Machine-learning estimates, not calculations

With ML-predicted r²SCAN+rVV10, we obtain for the CaWO4(112)/Au(001) interface (remark: this method failed a lab check: a work of adhesion's change between two substrates) a work of interfacial separation per unit area of 0.63 J m⁻².
With ML-predicted r²SCAN+rVV10, we obtain for the Nb3S4(10-10)/RuB2(110) interface an interface separation energy of 2.17 J m⁻².
Calculations on the Ti2GaN(0001)/BaPd(111) interface with ML-predicted r²SCAN+rVV10 yield an interface separation energy of 2.66 J m⁻².
With ML-predicted r²SCAN+rVV10, we obtain for the Ag2ZnSnS4(103)/Cs2PtC2(10-10) interface an interface separation energy of 0.67 J m⁻².
Calculations on the AuSn(10-11)/CaO2(001) interface with ML-predicted r²SCAN+rVV10 (remark: this method failed a lab check: work of separation) yield an interface separation energy of 1.23 J m⁻².
With ML-predicted r²SCAN+rVV10, we obtain for the BeTe(110)/CuBr(110) interface an interface separation energy of 0.8 J m⁻².
With ML-predicted r²SCAN+rVV10, we obtain for the Nb4AlC3(0001)/SrNbO3(010) interface an interface separation energy of 2.59 J m⁻².
Calculations on the CuAu3(110)/Er(10-10) interface with ML-predicted r²SCAN+rVV10 yield an interface separation energy of 3.76 J m⁻².